Formula & Space group & Method & Abbe number \\
\hline
barium fluorobromide & P4/nmm & ML-r²SCAN+rVV10 shifted to the HSE06 gap & 45.5 \\
AgLuS$_{3}$Sr & C2/m & ML-r²SCAN shifted to the HSE06 gap & 13.6 \\
Cl$_{9}$Mg$_{2}$Rb$_{3}$Sn & Cmmm & ML-r²SCAN+rVV10 shifted to the HSE06 gap & 24.7 \\
As$_{12}$H$_{3}$InO$_{12}$Re$_{4}$ & Cm & ML-r²SCAN+rVV10 shifted to the HSE06 gap & 9.1 \\
protactinium pentabromide & C2/c & ML-r²SCAN+rVV10 shifted to the HSE06 gap & 12.6 \\
CdF$_{5}$Tl$_{2}$ & P4/mmm & ML-r²SCAN+U shifted to the HSE06 gap & 21.8 \\
C6H8Nb2O6 & P-1 & ML-r²SCAN+rVV10 shifted to the HSE06 gap & 17.0 \\
BC$_{2}$LiO$_{6}$ & C2 & ML-r²SCAN shifted to the HSE06 gap & 77 \\
Tl2AgI2Cl4 & C2/m & ML-r²SCAN+rVV10 shifted to the HSE06 gap & 7.4 \\
K3WO3F3 & R3 & ML-r²SCAN shifted to the HSE06 gap & 45.5 \\
GeNiO$_{3}$ & R$\bar{3}$ & ML-r²SCAN+U shifted to the HSE06 gap & 42.0 \\
Mg4Al2Se6O25 & P-1 & ML-r²SCAN shifted to the HSE06 gap & 55.1 \\
CaO$_{3}$Pd & Cmcm & ML-r²SCAN+rVV10 shifted to the HSE06 gap & 9.1 \\
Sm6Si2Ge4O21 & P3m1 & ML-r²SCAN+rVV10 shifted to the HSE06 gap & 53.1 \\
Ca$_{3}$Cl$_{10}$Pb$_{2}$ & R$\bar{3}$m & ML-r²SCAN shifted to the HSE06 gap+SOC & 23.6 \\
C$_{13}$H$_{16}$BrNOS & P$\bar{1}$ & ML-r²SCAN+rVV10 shifted to the HSE06 gap & 23.5 \\
Gd$_{3}$HfRb$_{3}$S$_{8}$ & R$\bar{3}$m & ML-r²SCAN+rVV10 shifted to the HSE06 gap & 12.5 \\
silver zinc phosphate & P2$_{1}$ & ML-r²SCAN shifted to the HSE06 gap & 49.0 \\
F$_{5}$LiS & Cc & ML-r²SCAN shifted to the HSE06 gap & 61.1 \\
RbCrF4 & Pbcm & ML-r²SCAN+U+rVV10 shifted to the HSE06 gap & 67 \\
C$_{13}$H$_{9}$HgN$_{5}$In$_{5}$ & P$\bar{1}$ & ML-r²SCAN+rVV10 shifted to the HSE06 gap & 9.3 \\
CdNb$_{2}$O$_{7}$Sr & P2$_{1}$/c & ML-r²SCAN shifted to the HSE06 gap & 25.0 \\
Br$_{2}$H$_{2}$HgS & Cmc2$_{1}$ & ML-r²SCAN+rVV10 shifted to the HSE06 gap & 15.1 \\
BaC$_{2}$K$_{2}$O$_{6}$ & R$\bar{3}$m & ML-r²SCAN shifted to the HSE06 gap & 62.2 \\
CrO$_{7}$RbV$_{2}$ & P2/c & ML-r²SCAN+U shifted to the HSE06 gap & 15.7 \\
O$_{4}$Rb$_{3}$Sb & Pnma & ML-r²SCAN shifted to the HSE06 gap & 37.5 \\
CaCo$_{7}$F$_{16}$ & I422 & ML-r²SCAN+U shifted to the HSE06 gap & 65 \\
Y3VCl8 & R-3m & ML-r²SCAN+U+rVV10 shifted to the HSE06 gap & 10.1 \\
BeSe & P42/mnm & ML-r²SCAN shifted to the HSE06 gap & 24.8 \\
BiBr$_{3}$Ca$_{3}$O$_{3}$ & Pnma & ML-r²SCAN shifted to the HSE06 gap & 29.0 \\
C3H4EuN4O3 & P21/c & ML-r²SCAN+rVV10 shifted to the HSE06 gap & 13.0 \\
AsNaRb$_{2}$Se$_{4}$ & Fddd & ML-r²SCAN+rVV10 shifted to the HSE06 gap & 8.8 \\